Provenance: each value below was estimated by a machine-learned model emulating the named method, and none was calculated or measured. Some random noise has been added.

Within the ML-estimated r2SCAN approximation, the segregation energy per atom (most stable interface position minus a position inside the semiconductor) for interstitial C at the junction of Ni3Ge and Ge(110) (remark: an idealized interface) takes the value -1.8 eV.
What does ML-estimated r2SCAN give for the interface segregation energy (referenced to the dopant inside the semiconductor, negative if the best interface site attracts it) of the Nb interstitial placed at the Y-on-Si(111) interface (remark: an idealized interface)? -1.33 eV.
The ML-estimated r2SCAN result for the solute segregation energy (energy with the dopant at its preferred interface site less that with it in the semiconductor) of the W interstitial at the junction of Pb and Si(111) (remark: an idealized interface) is -0.8 eV.
Our ML-estimated r2SCAN estimate of the interfacial segregation energy for an interface between Bi and Si(111) containing the O interstitial (remark: an idealized interface) is about -0.6 eV.
In this work, the segregation energy (minimum dopant energy over interface sites minus its energy within the semiconductor) for interstitial Na at the junction of YB12 (relaxed from COD 2310102) and Si(110) (remark: an idealized interface) at the ML-estimated r2SCAN level is -0.78 eV.
